# Estimates from a network trained on simulations (not calculations)

ML-r2SCAN+rVV10 gives R-3m Ba3V2O8(01-12) on I4/mmm TiAl3(001) (remark: this method failed a lab check) a work of separation of 1.28 J/m².